Surrogate-model predictions

| compound | space group | system | functional | result |
|---|---|---|---|---|
| beta-Si3N4 | P63/m | Cd on Si's site next to Ge on Si's site | ML-predicted HSE | binding energy Eb for (Cd_Si–Ge_Si)′′′′ formed from Cd_Si′′ + Ge_Si′′ (positive = bound) -1.4 eV |
| monoclinic Ga2O3 | - | substitutional N impurity at the O site paired with interstitial F (N_O–F_i) | ML-predicted HSE | binding energy Eb for (N_O–F_i)′ formed from N_O^{×} + F_i′ (positive = bound) 0.14 eV |
| w-AlN | - | substitutional C impurity at the N site paired with a substitutional P impurity at the N site (CN–PN) | ML-HSE | binding energy Eb for Fermi energy at the valence band edge (positive = bound) 0.73 eV |
| α-quartz SiO2 | P3221 | Cd on Si's site next to interstitial C | surrogate HSE | binding energy Eb for Fermi energy at the conduction band edge (positive = bound) -1.72 eV |
| diamond-cubic Ge | Fd-3m | Au on Ge's site next to Sb on Ge's site | estimated HSE | binding energy Eb for (Au_Ge–Sb_Ge)′ formed from Au_Ge′′ + Sb_Ge^{•} (positive = bound) 0.78 eV |
| 4H-SiC | - | substitutional Cr impurity at the Si site paired with interstitial N (Cr_Si–N_i) | ML-HSE | binding energy Eb for neutral defects (positive = bound) 1.07 eV |
| bixbyite In2O3 | - | substitutional S impurity at the O site paired with a substitutional Ti impurity at the In site (SO–TiIn) | ML-predicted HSE | binding energy Eb for (S_O–Ti_In)^{•••••} formed from S_O^{••••} + Ti_In^{•} (positive = bound) -0.59 eV |
| baddeleyite-type HfO2 | - | substitutional Sr impurity at the Hf site paired with interstitial K (Sr_Hf–K_i) | estimated HSE | binding energy Eb for (Sr_Hf–K_i)^{••} formed from Sr_Hf^{•} + K_i^{•} (positive = bound) 0.15 eV |
| fluorite CaF2 | - | substitutional P impurity at the F site paired with a substitutional Y impurity at the Ca site (PF–YCa) | ML-estimated HSE | binding energy Eb for (P_F–Y_Ca)^{×} formed from P_F′ + Y_Ca^{•} (positive = bound) 1.1 eV |
| hexagonal GaN | - | substitutional Cu impurity at the Ga site paired with a substitutional La impurity at the Ga site (CuGa–LaGa) | surrogate HSE | binding energy Eb for (Cu_Ga–La_Ga)^{×} formed from Cu_Ga^{×} + La_Ga^{×} (positive = bound) 0.52 eV |
| α-Al2O3 | - | substitutional As impurity at the O site paired with an Al vacancy defect (AsO–VAl) | ML-estimated HSE | binding energy Eb for (As_O–Vac_Al)′′ formed from As_O^{•} + Vac_Al′′′ (positive = bound) 2.89 eV |
| HfZrO4 | Pc | Na on Hf's site next to Ti on Hf's site, an ordered alloy | estimated HSE | binding energy Eb for (Na_Hf–Ti_Hf)′ formed from Na_Hf′ + Ti_Hf^{×} (positive = bound) 0.53 eV |
| zinc-blende Si0.5Ge0.5 | - | substitutional Fe impurity at the Si site paired with interstitial Fe (Fe_Si–Fe_i), ordered alloy structure | ML-estimated HSE | binding energy Eb for Fermi energy at the valence band edge (positive = bound) 0.34 eV |
| zinc-blende GaAs | F-43m | Ga on As's site next to Nb on Ga's site | surrogate HSE | binding energy Eb for neutral defects (positive = bound) 1.87 eV |
| diamond cubic Si | Fd-3m, No. 227 | interstitial Cr paired with interstitial Fe (Cr_i–Fe_i) | ML-predicted HSE | binding energy Eb for (Cr_i–Fe_i)^{×} formed from Cr_i^{×} + Fe_i^{×} (positive = bound) 0.56 eV |
| zinc-blende GaP | - | substitutional O impurity at the P site paired with interstitial Li (O_P–Li_i) | ML-HSE | binding energy Eb for (O_P–Li_i)^{••} formed from O_P^{•} + Li_i^{•} (positive = bound) -0.19 eV |
| baddeleyite (ZrO2) | - | substitutional C impurity at the O site paired with interstitial O (C_O–O_i) | ML-HSE | binding energy Eb for (C_O–O_i)′′ formed from C_O^{×} + O_i′′ (positive = bound) 1.39 eV |
| hexagonal La2O3 | P-3m1 | Ge on La's site next to interstitial Cu | surrogate HSE | binding energy Eb for (Ge_La–Cu_i)^{••••} formed from Ge_La^{•} + Cu_i^{•••} (positive = bound) 0.53 eV |
| cubic Sc2O3 | Ia-3 | Ba on Sc's site next to a vacancy of O | ML-predicted HSE | binding energy Eb for (Ba_Sc–Vac_O)^{••} formed from Ba_Sc^{×} + Vac_O^{••} (positive = bound) 1 eV |
| zinc-blende InP | F-43m, No. 216 | substitutional C impurity at the P site paired with interstitial Co (C_P–Co_i) | estimated HSE | binding energy Eb for (C_P–Co_i)^{•} formed from C_P′ + Co_i^{••} (positive = bound) 0.96 eV |
| 2H-WS2 | P63/mmc | interstitial Co next to interstitial O | ML-HSE | binding energy Eb for (Co_i–O_i)′ formed from Co_i^{•} + O_i′′ (positive = bound) 1.2 eV |
| InGaZnO4 | P2/m | Al on Zn's site next to K on Ga's site, an ordered alloy | estimated HSE | binding energy Eb for (Al_Zn–K_Ga)^{•} formed from Al_Zn^{•} + K_Ga^{×} (positive = bound) 0.34 eV |
| tetragonal TiSrO3 | - | substitutional Ag impurity at the Sr site paired with a substitutional Ga impurity at the Ti site (AgSr–GaTi) | estimated HSE | binding energy Eb for neutral defects (positive = bound) 0.37 eV |
| zircon-type HfSiO4 | - | substitutional Cl impurity at the O site paired with interstitial N (Cl_O–N_i) | estimated HSE | binding energy Eb for neutral defects (positive = bound) 4.13 eV |
| c-BN | - | substitutional Cd impurity at the B site paired with a substitutional O impurity at the N site (CdB–ON) | ML-HSE | binding energy Eb for neutral defects (positive = bound) 6.43 eV |
| tetragonal SnO | - | substitutional Cd impurity at the Sn site paired with a substitutional Ga impurity at the Sn site (CdSn–GaSn) | ML-predicted HSE | binding energy Eb for (Cd_Sn–Ga_Sn)^{•} formed from Cd_Sn^{×} + Ga_Sn^{•} (positive = bound) 0.13 eV |
| 2H-WSe2 | - | substitutional In impurity at the W site paired with interstitial N (In_W–N_i) | surrogate HSE | binding energy Eb for Fermi energy at the conduction band edge (positive = bound) -0.13 eV |
| C-type Y2O3 | - | substitutional Ag impurity at the Y site paired with a substitutional Li impurity at the Y site (AgY–LiY) | ML-estimated HSE | binding energy Eb for (Ag_Y–Li_Y)′′′′ formed from Ag_Y′′ + Li_Y′′ (positive = bound) -0.79 eV |